{"formula": "Si₃Ir/a-HfO₂ gate stack", "xc": "ML-r²SCAN", "remark": "a learned potential made the glass; this method failed a lab check", "effective work function [eV]": 3.73}
{"formula": "lutetium/a-ZrO₂ gate stack", "xc": "ML-r²SCAN", "remark": "a learned potential made the glass; this method failed a lab check", "effective work function [eV]": 3.60}
{"formula": "Sc₃Hf/a-ZrO₂ gate stack", "xc": "ML-r²SCAN", "remark": "a learned potential made the glass; this method failed a lab check", "effective work function [eV]": 3.60}
{"formula": "Hf₃Mo/a-Al₂O₃ gate stack", "xc": "ML-r²SCAN", "remark": "a learned potential made the glass; this method failed a lab check", "effective work function [eV]": 3.65}
{"formula": "SbBe₃/a-HfO₂ gate stack", "xc": "ML-r²SCAN", "remark": "a learned potential made the glass; this method failed a lab check", "effective work function [eV]": 3.46}
{"formula": "ZrCu on amorphous ZrO2", "xc": "ML-r²SCAN", "remark": "a learned potential made the glass; this method failed a lab check", "effective work function [eV]": 3.73}
{"formula": "MoNi/a-ZrO₂ gate stack, interfacial oxygen 2 nm⁻²", "xc": "ML-r²SCAN", "remark": "a learned potential made the glass; this method failed a lab check", "effective work function [eV]": 4.32}
{"formula": "AlW/a-SiO₂ gate stack", "xc": "ML-r²SCAN", "remark": "a learned potential made the glass; this method failed a lab check", "effective work function [eV]": 3.98}
{"formula": "crystalline ZrAlN₂/a-Al₂O₃ gate stack, interfacial oxygen 7 nm⁻²", "xc": "ML-r²SCAN", "remark": "a learned potential made the glass; this method failed a lab check", "effective work function [eV]": 5.34}
{"formula": "crystalline TaVC₂/a-ZrO₂ gate stack, interfacial oxygen 4.5 nm⁻²", "xc": "ML-r²SCAN", "remark": "a learned potential made the glass; this method failed a lab check", "effective work function [eV]": 3.79}
{"formula": "crystalline hafnium nitride/a-HfO₂ gate stack", "xc": "ML-r²SCAN", "remark": "a learned potential made the glass; this method failed a lab check", "effective work function [eV]": 3.55}
{"formula": "crystalline NbRh/a-HfSiO₄ gate stack", "xc": "ML-r²SCAN", "remark": "a learned potential made the glass; this method failed a lab check", "effective work function [eV]": 4.37}